compound & symmetry & functional & resistivity ρ at 300 K [micro-ohm cm] \\
\hline
orthorhombic Y$_3$Fe & Pnma, No. 62 & ML-r2SCAN meta-GGA & 188 \\
cubic LiSc$_3$Pd$_2$ & Fd$\bar{3}$m, No. 227 & ML-PBEsol with spin–orbit coupling & 123 \\
tetragonal Na$_2$Au$_2$Zn & I4/mmm, No. 139 & ML-r2SCAN meta-GGA & 14.9 \\
hexagonal YZnSn & P6$_3$/mmc, No. 194 & ML-PBEsol with spin–orbit coupling & 28.8 \\
rhombohedral AgPtO$_3$ & R$\bar{3}$, No. 148 & ML-r2SCAN meta-GGA & 106 \\
hexagonal HfZn$_2$ & P6$_2$22, No. 180 & ML-r2SCAN meta-GGA & 40.0 \\
orthorhombic Mg$_7$Cr$_{35}$BAs$_7$ & Immm, No. 71 & ML-r2SCAN meta-GGA & 112 \\
cubic Pd$_3$As$_2$Se$_2$ & I2$_1$3, No. 199 & ML-r2SCAN meta-GGA & 47 \\